These calculated values have been blurred a little, so none is exact

rhombohedral perovskite lanthanum aluminium oxide, Sr-vacancy pair (Sr_{La}–V_{O}) | approximate HSE | charge-state transition level (+/0) referenced to the VBM: 4.12 eV
polar orthorhombic hafnium(IV) oxide, Br_{i} migration, -1 charge state | approximate r²SCAN (remark: In r2SCAN a form with the displaced host atom further from the guest, or the host further rearranged, lies up to 0.3 eV below the lowest compact form) | migration energy barrier along the [0 0 1] direction: 0.95 eV
AlN (aluminium nitride), Ge-H pair (Ge_{Al}–H_{i}) | approximate HSE | binding energy for Fermi level in the middle of the gap (positive means attraction): -0.29 eV
alpha-quartz silicon(IV) oxide, C-C pair (C_{Si}–C_{Si}) | approximate HSE (remark: C_Si–C_Si(0) may not be converged; the host may rearrange around C_Si–C_Si(-1)) | charge-state transition level (0/-) referenced to the VBM: 6.56 eV
GaN (gallium mononitride), P-vacancy pair (P_{N}–V_{Ga}) | approximate HSE (remark: P_N–v_Ga can rearrange into a lower defect) | charge-state transition level (2-/3-) referenced to the VBM: 2.54 eV
alpha-aluminum(III) oxide, F-vacancy pair (F_{O}–V_{O}) | approximate HSE | charge-state transition level (2+/+) referenced to the VBM: 4.02 eV
diamond (carbon), O–vacancy pair (O_{C}–V_{C}) | approximate HSE | binding energy for O_{C}′ + V_{C}′ ⇌ (O_{C}-V_{C})′′ (positive means attraction): 3.52 eV
Si (elemental silicon), B-F pair (B_{Si}–F_{i}) | approximate HSE | binding energy for B_{Si}′ + F_{i}^{•} ⇌ (B_{Si}-F_{i})^{×} (positive means attraction): 0.73 eV
anatase titanium(IV) oxide, Ni_{i} migration, +2 charge state, unpaired electrons: 2 | approximate r²SCAN | barrier to long-range migration in three dimensions: 0.6 eV
β-gallium sesquioxide (C2/m), N-Zn pair (N_{O}–Zn_{Ga}) | approximate HSE (remark: the host may rearrange around N_O–Zn_Ga(+4)) | binding energy for N_{O}^{••••} + Zn_{Ga}^{×} ⇌ (N_{O}-Zn_{Ga})^{••••} (positive means attraction): 1.12 eV
MgO (magnesium monoxide), diffusion of the Cu_{Mg}-V_{Mg} complex, -2 charge state, unpaired electrons: 1 | approximate r²SCAN (remark: The lowest form has the vacancy as far from the guest as the definition allows, so they may repel, and be kept together only by the definition) | barrier to long-range migration in three dimensions: 2.1 eV
3C-carborundum, silicon divacancy (V_{Si}–V_{Si}) | approximate HSE (remark: v_Si–v_Si(0) can rearrange into a lower defect; v_Si–v_Si(-2) can rearrange into a lower defect) | charge-state transition level (0/2-) under the CBM: 1.09 eV